Surrogate-model predictions for known or invented materials (not calculations):

Calculations on the junction between GaAs₀.₅₆₂₅P₀.₄₃₇₅ and AlAs₀.₂₅P₀.₇₅ on GaAs(001) with ML-HSE06 + SOC (remark: this method failed a lab check) yield a conduction band offset (AlAs₀.₂₅P₀.₇₅ relative to GaAs₀.₅₆₂₅P₀.₄₃₇₅) of -0.49 eV. With ML-r2SCAN+rVV10, we obtain for K₃Pu₃MnCd₂Cl₁₈ [R3m, rhombohedral] a conduction-band effective mass of 18.3 m_0. With ML-r2SCAN, we obtain for CoMo2S4 [C2/m] an incompressibility of 106 GPa. Calculations on N replacing O (N_{O}) in trirutile magnesium bismuthate with ML-HSE06 (remark: further charges may be stable) yield a (1+/0) charge transition level above the VBM of 0.95 eV. With ML-HSE06 + SOC, we obtain for Ge/Al0.75Ga0.25As on GaAs(001) (remark: this method failed a lab check) a valence band offset (Ge relative to Al₀.₇₅Ga₀.₂₅As) of 1.07 eV. With ML-r2SCAN, we obtain for the In₂MoTeO₈(132) surface [Cmmm, orthorhombic] an E_vac − E_F of 5.34 eV. Calculations on TiAg₁₆Hg₈Ge₇O₃₂ [Pmn2₁, orthorhombic] with ML-r2SCAN yield a ΔE_f of -0.89 eV/atom. Calculations on Mg on Sc's site in MgSc2ZnO5 [I4/mcm] (in the growth that favours it most) with ML-r2SCAN with HSE06 band edges (remark: further charges may be stable) yield a formation energy with the Fermi level at midgap of -0.27 eV. Calculations on non-crystalline Hf₅₈Sb₂₆As₁₆ with ML-r2SCAN with HSE06's shift (remark: a learned potential made the glass; this method failed a lab check) yield an estimated E_g (Tauc) of 2.39 eV. Calculations on Sr replacing Y (Sr_{Y}) in YCuO₂ [R3̄m, rhombohedral] with an ML model of the study of a defect (r2SCAN, against HSE06's band edges, with one trapped carrier's self-interaction removed) (remark: further charges may be stable) yield an E_f(defect) at E_F = (E_V + E_C)/2 for the most favorable chemical potentials of -0.24 eV. Calculations on AlBi₃O₆ [I4̄2m, tetragonal] with ML-r2SCAN yield a ΔE_f of -1.72 eV/atom. With ML-r2SCAN+rVV10 with HSE06 band edges, we obtain for La replacing Ba (La_{Ba}) in BaSc₂Te₄ [Pnma, orthorhombic] (Δμ at the growth limit of lowest defect ΔH_f) (remark: further charges may be stable) a formation energy with the Fermi level at midgap of -0.33 eV. Calculations on yttrium oxychloride (YOCl) [P4/nmm, tetragonal] with ML-r2SCAN yield a conduction-band effective mass of 0.71 m_0. Calculations on the interface between ScCu and AlP(110) with ML-r2SCAN yield an energy per unit interface area of -0.57 J m-2. With ML-r2SCAN+rVV10, we obtain for RbKNa₂Se₂ [P4mm, tetragonal] a conduction-band effective mass of 0.271 m_0. Calculations on CoGe₂F₆ [P2₁/c, monoclinic] with ML-r2SCAN+U (remark: without LO-TO splitting) yield a top zone-centre optical mode of 558 cm-1. Calculations on In₄Sn₃O₁₂(011̄) (P1̄)/SnO₂(100) (P4₂/mnm) with ML-r2SCAN+rVV10 (remark: this method failed a lab check) yield a work of separation per unit area of 1.66 J m-2. Calculations on monolayer BiOI on an AuIn₂(111) electrode with ML-r2SCAN+rVV10 with HSE06 band edges (remark: this method failed a lab check) yield a Φ_Bn of -0.44 eV. With ML-RPBE, we obtain for the Zr₂Cu₂Al₃(111) surface [Cmcm, orthorhombic] a DFT (RPBE) adsorption energy for C* of 1.41 eV. With an ML model of the study of adsorption in HSE06+D4 (starting from r2SCAN's structures), we obtain for the VNi₆Rh₂(001) surface [C2/m, monoclinic] an energy change on hydrogen adsorption using the HSE06 hybrid functional with Grimme's D4 dispersion of -0.84 eV. Calculations on Sc₂Ge₂NF₁₃ [P1̄, triclinic] with ML-HSE06 yield an estimated bandgap energy of 3.68 eV. Calculations on CaTi₃Te₇Pd₂Se₃ [I4/mmm, tetragonal] with ML-r2SCAN yield a rigidity modulus of 18.1 GPa. With ML-r2SCAN with hybrid band edges, we obtain for an amorphous Zr₀.₇Sc₀.₃O₁.₈₅/GaN gate stack (remark: a learned potential made the glass; this method failed a lab check) a conduction band offset (CBO, Zr₀.₇Sc₀.₃O₁.₈₅ minus GaN) of 1.43 eV. Calculations on a F vacancy (V_{F}) in Y₂Zn₃BiPF₁₄ [P2₁/m, monoclinic] with ML-r2SCAN with HSE06 band edges (remark: further charges may be stable) yield a (1+/0) charge transition level above the VBM of 2.05 eV.